ML estimates for materials that may not exist.

We ran ML-r2SCAN meta-GGA on monoclinic Zn₂I₃Br₃ [C2] and found that its shear modulus is 4.08 GPa.